Surrogate-model predictions for possibly hypothetical materials (not calculations)

a Co(0001)/NiGe(011) (MnP structure) stack was studied in ML-r2SCAN+rVV10 (remark: this method failed a lab check), where its separation work equals 2.88 J/m^2.
Within ML-r2SCAN+rVV10, a La(001)/Y2SiO5(001) (X2 oxyorthosilicate structure) stack (remark: this method failed a lab check) is found to have a separation work of 1.36 J/m^2.
Within ML-r2SCAN+rVV10, Ga(010) on Sc2O3(110) (bixbyite structure) (remark: this method failed a lab check) is found to have a separation work of 0.87 J/m^2.
Within ML-r2SCAN+rVV10, an Os(0001)/MoB2(10−14) (rhombohedral MoB2 structure) stack (remark: this method failed a lab check) is found to have a separation work of 4.35 J/m^2.
Within ML-r2SCAN+rVV10, a CuPd(110)/Si-terminated RuSi(111) (caesium chloride structure) stack (remark: this method failed a lab check) is found to have a separation work of 3.35 J/m^2.
CuPd(110) on Ti-ended Ti2SnC(0001) (211 MAX structure) was studied in ML-r2SCAN+rVV10 (remark: this method failed a lab check), where its separation work equals 4.87 J/m^2.
a Tl(0001)/YF3(001) (β-YF3 structure) stack was studied in ML-r2SCAN+rVV10 (remark: this method failed a lab check), where its separation work equals 0.41 J/m^2.
Within ML-r2SCAN+rVV10, a Pt3Sn(111)/HfC(001) (rock salt structure) stack (remark: this method failed a lab check) is found to have a separation work of 2.66 J/m^2.
Within ML-r2SCAN+rVV10, an Ag(111)/YTaO4(010) (M′-fergusonite structure) stack (remark: this method failed a lab check) is found to have a separation work of 0.52 J/m^2.
an Os(0001)/WSi-terminated W5Si3(110) (W5Si3 structure) stack was studied in ML-r2SCAN+rVV10 (remark: this method failed a lab check), where its separation work equals 5.45 J/m^2.
Within ML-r2SCAN+rVV10, a Re(0001)/LaAlO3(11−20) (rhombohedral perovskite structure) stack (remark: this method failed a lab check) is found to have a separation work of 1.50 J/m^2.
a Pt3Sn(111)/YPO4(100) (zircon structure) stack was studied in ML-r2SCAN+rVV10 (remark: this method failed a lab check), where its separation work equals 0.74 J/m^2.